- MgTeSO6 [Pnma]: ML-DFT-r2SCAN (remark: without LO-TO splitting) highest-frequency Γ mode without LO–TO splitting 1220 cm^-1
- ErMoO4Cl [C2/m], Zr on Er's site, in the growth that favours it most: ML-r2SCAN with HSE06 band edges (remark: further charges may be stable) ΔHf (EF = E_VBM + Eg/2) 0.19 eV
- crystalline MoBiN2 on amorphous Al2O3 with 2 O/nm² between them: ML-DFT-r2SCAN (remark: a learned potential made the glass) work per unit area to separate the interface without relaxation 2.00 J m⁻²
- Dy5Ge2FeO13 [P2_1/m]: ML-DFT-HSE06 (remark: 4f levels left out) predicted energy gap 4.02 eV
- melt-quenched amorphous Te0.89Y0.11O1.94: ML-DFT-HSE06 (remark: a learned potential made the glass) predicted E_gap (incl. tail states) 3.40 eV
- bilayer ThNI: ML-r2SCAN+rVV10 (remark: this method failed a lab check) work of separation W_sep 0.277 J m⁻²
- HfO2 (111) (baddeleyite type) with a Pt3Sn (111) overlayer: ML-r2SCAN+rVV10 (remark: this method failed a lab check) W_sep 1.00 J m⁻²
- Li4CuAgSb2 [P-4m2]: ML-r2SCAN+rVV10 effective mass of electrons 0.33 m_0